Values estimated by a neural network for known or invented materials (not calculations).

We ran ML-r2SCAN on Na3LiScTi3Si4Ni4 (space group P4/nmm) and found that its free-carrier plasma frequency is 2.5 eV.

When TiTaMo (space group C2/m, No. 12) is calculated with ML-r2SCAN, the Drude plasma frequency calculated with r2SCAN is 4.2 eV.

We ran ML-r2SCAN on Ba2Pt3RhO12 (space group C2/m, No. 12) and found that its free-carrier plasma frequency is 1.1 eV.

We ran ML-r2SCAN on GdMgGa (space group P-62m) and found that its free-carrier plasma frequency is 1.2 eV.

When Co2Te4MoRh2 (space group I4/m) is calculated with ML-r2SCAN, the free-carrier plasma frequency is 1.8 eV.

We ran ML-r2SCAN on La3In2Ga4 (space group C2/m, No. 12) and found that its free-carrier plasma frequency is 3.0 eV.

We ran ML-r2SCAN on Zr2TiAgC (space group P4/mmm, No. 123) and found that its free-carrier plasma frequency is 3.0 eV.

When Hf6Ti6SiGeSb4 (space group P-3m1) is calculated with ML-r2SCAN, the free-carrier plasma frequency is 2.3 eV.

When Ba6PdPt2 (space group P-3m1, No. 164) is calculated with ML-r2SCAN+rVV10, the free-carrier plasma frequency is 2.4 eV.

When RuGe2 (space group C2/m, No. 12) is calculated with ML-r2SCAN, the free-carrier plasma frequency is 1.2 eV.

We ran ML-r2SCAN on Nb2NiB3 (space group Cmmm) and found that its free-carrier plasma frequency is 3.3 eV.

When PtNi8 (space group I4/mmm, No. 139) is calculated with ML-r2SCAN, the free-carrier plasma frequency is 6.4 eV.

When FeSe2 (space group Pa-3) is calculated with ML-r2SCAN, the free-carrier plasma frequency is 1.2 eV.

We ran ML-r2SCAN on Pd4Cu3Ga (space group I4/mmm, No. 139) and found that its free-carrier plasma frequency is 5.3 eV.

We ran ML-r2SCAN on Ba2Pd3Cu (space group R-3m) and found that its free-carrier plasma frequency is 3.5 eV.

We ran ML-r2SCAN on BaAgSn2 (space group P-4m2, No. 115) and found that its free-carrier plasma frequency is 3.7 eV.